Estimated by a model fitted to DFT

TiN(001) coating on HfGeO<sub>4</sub>(112) / surrogate r²SCAN+rVV10 (remark: this method failed a lab check: a work of adhesion's change between two substrates) / interface separation energy 2.3 J/m^2